Machine-learning estimates, not calculations

At the ML-r2SCAN+rVV10 level, TbAs(100) [Fm-3m] on top of Hf2Ge(211) [I4/mcm] shows an interfacial work of separation of 1.83 J/m^2.

According to ML-r2SCAN+rVV10, a Mg(0001) coating on rock salt-structured TaC(110) (remark: this method has passed no lab check, and failed one on pairs that react) has an interfacial work of separation of 3.01 J/m^2.

At the ML-r2SCAN+rVV10 level, NbAs(001) [I41md] on top of Nb3B4(001) [Immm] shows an interfacial work of separation of 4.19 J/m^2.

According to ML-r2SCAN+rVV10, Fm-3m Fe3Al(100) on Pmmn Cu3Al(001) has an interfacial work of separation of 3.25 J/m^2.

At the ML-r2SCAN+rVV10 level, NdGa2(10-11) [P6/mmm] on top of MgPd(100) [Pm-3m] shows an interfacial work of separation of 2.8 J/m^2.

According to ML-r2SCAN+rVV10, Fm-3m NdTe(100) on P63/mmc AuSn(10-10) has an interfacial work of separation of 1.14 J/m^2.

At the ML-r2SCAN+rVV10 level, Pm-3m ScAl3(111) on C2/m As2Te3(100) (remark: this method failed a lab check: work of separation) shows an interfacial work of separation of 1.06 J/m^2.

According to ML-r2SCAN+rVV10, LaTaO4(001) [P21/c] on top of OsSb2(110) [Pnnm] has an interfacial work of separation of 0.61 J/m^2.

According to ML-r2SCAN+rVV10, a Ba(110) coating on B-terminated aluminium diboride-structured ZrB2(0001) (remark: this method has passed no lab check, and failed one on pairs that react) has an interfacial work of separation of 3.19 J/m^2.

According to ML-r2SCAN+rVV10, Nb5N6(10-12) [P63/mcm] on top of Fe2B(101) [I4/mcm] has an interfacial work of separation of 3.3 J/m^2.

According to ML-r2SCAN+rVV10, ZrSe3(001) [P21/m] on top of Y2O3(110) [Ia-3] has an interfacial work of separation of 0.53 J/m^2.

At the ML-r2SCAN+rVV10 level, VN(100) [Fm-3m] on top of Zr3Al3C5(0001) [P63/mmc] shows an interfacial work of separation of 2.21 J/m^2.

According to ML-r2SCAN+rVV10, Fm-3m Co2MnSi(111) on Fm-3m K2PtCl6(111) (remark: this method failed a lab check: work of separation) has an interfacial work of separation of 1.31 J/m^2.

According to ML-r2SCAN+rVV10, RuO2(101) [P42/mnm] on top of SrSe(100) [Fm-3m] (remark: this method failed a lab check: work of separation) has an interfacial work of separation of 1.06 J/m^2.

At the ML-r2SCAN+rVV10 level, Be(0001) [P63/mmc] on top of LaZn5(11-21) [P6/mmm] shows an interfacial work of separation of 2.38 J/m^2.

At the ML-r2SCAN+rVV10 level, MoTe2(0001) [P63/mmc] on top of CaCd2Sb2(0001) [P-3m1] shows an interfacial work of separation of 0.37 J/m^2.